Estimated by a model fitted to DFT

NbC (100) [Fm-3m]/SnS2 (0001) [P-3m1] stack by ML-estimated r2SCAN+rVV10 (remark: this method failed a lab check: work of separation) -> ideal work of separation (W_sep) 0.9 J m⁻²
SrBiO3 (011) [P2_1/c]/FeAs2 (001) [Pnnm] stack by ML-estimated r2SCAN+rVV10 -> ideal work of separation (W_sep) 1.6 J m⁻²
NiS (10-11) [R3m]/SnO2 (101) [P4_2/mnm] stack by ML-estimated r2SCAN+rVV10 (remark: this method failed a lab check: work of separation) -> ideal work of separation (W_sep) 1.3 J m⁻²
Rh (111) [Fm-3m]/W (110) [Pm-3n] stack by ML-estimated r2SCAN+rVV10 -> ideal work of separation (W_sep) 5.7 J m⁻²
P63/mmc Ti(10-11) on P-3m1 SrMg2Sb2(10-11) by ML-estimated r2SCAN+rVV10 (remark: this method failed a lab check: work of separation) -> ideal work of separation (W_sep) 1.6 J m⁻²
MnAl (001) [P4/mmm]/SrNbO3 (101) [Pnma] stack by ML-estimated r2SCAN+rVV10 -> ideal work of separation (W_sep) 3.1 J m⁻²
AgBr (100) [Fm-3m]/KZnF3 (100) [Pm-3m] stack by ML-estimated r2SCAN+rVV10 -> ideal work of separation (W_sep) 0.7 J m⁻²
Im-3m K(100) on P-6m2 NbN(10-10) by ML-estimated r2SCAN+rVV10 -> ideal work of separation (W_sep) 1.2 J m⁻²
Cu3Au(111) on Ga-ended Ti2GaC(0001) (211 MAX structure) by ML-estimated r2SCAN+rVV10 (remark: this method has passed no lab check, and failed one on pairs that react) -> separation work 2.9 J m⁻²
Fe3Al (111) [Fm-3m]/Rb2TeCl6 (111) [Fm-3m] stack by ML-estimated r2SCAN+rVV10 (remark: this method failed a lab check: work of separation) -> ideal work of separation (W_sep) 1.2 J m⁻²
Cu3Sn (100) [Pmmn]/TaB2 (10-12) [P6/mmm] stack by ML-estimated r2SCAN+rVV10 -> ideal work of separation (W_sep) 2.9 J m⁻²
CoAl (110)/HfO2 (100) (polar orthorhombic hafnia structure) interface by ML-estimated r2SCAN+rVV10 (remark: this method failed a lab check: a work of adhesion's change between two substrates) -> separation work 1.5 J m⁻²
PrSF (001) [P4/nmm]/ZnAl2Se4 (100) [I-4] stack by ML-estimated r2SCAN+rVV10 -> ideal work of separation (W_sep) 0.3 J m⁻²
Bi2Ir2O7 (100) [Fd-3m]/In2S3 (001) [I4_1/amd] stack by ML-estimated r2SCAN+rVV10 (remark: this method failed a lab check: work of separation) -> ideal work of separation (W_sep) 0.9 J m⁻²
SrS (100) [Fm-3m]/K2SnCl6 (100) [Fm-3m] stack by ML-estimated r2SCAN+rVV10 -> ideal work of separation (W_sep) 0.2 J m⁻²
PrH2 (111) [Fm-3m]/CoSi2 (110) [Fm-3m] stack by ML-estimated r2SCAN+rVV10 -> ideal work of separation (W_sep) 2.3 J m⁻²
Pm-3m ScPt3(110) on Pnma Sb2S3(100) by ML-estimated r2SCAN+rVV10 (remark: this method failed a lab check: work of separation) -> ideal work of separation (W_sep) 1.8 J m⁻²
Os (0001)/MoSi2 (001) (molybdenum disilicide type) interface by ML-estimated r2SCAN+rVV10 (remark: this method has passed no lab check, and failed one on pairs that react) -> separation work 4.7 J m⁻²
Ru (0001) [P6_3/mmc]/SrCl2 (111) [Fm-3m] stack by ML-estimated r2SCAN+rVV10 (remark: this method failed a lab check: work of separation) -> ideal work of separation (W_sep) 0.6 J m⁻²
Pnma SrNbO3(100) on Cmce CoGe2(201) by ML-estimated r2SCAN+rVV10 -> ideal work of separation (W_sep) 2.2 J m⁻²
ZrMo2 (110) [Fd-3m]/Hf2Te (001) [C2/m] stack by ML-estimated r2SCAN+rVV10 -> ideal work of separation (W_sep) 2.6 J m⁻²
Mo (111) [Im-3m]/Sc2Se3 (001) [Fddd] stack by ML-estimated r2SCAN+rVV10 (remark: this method failed a lab check: work of separation) -> ideal work of separation (W_sep) 1.9 J m⁻²
PdS2 (001) [Pbca]/XeF4 (10-2) [P2_1/c] stack by ML-estimated r2SCAN+rVV10 -> ideal work of separation (W_sep) 0.2 J m⁻²
R3m InSe(0001) on R-3m NiBr2(0001) by ML-estimated r2SCAN+rVV10 -> ideal work of separation (W_sep) 0.2 J m⁻²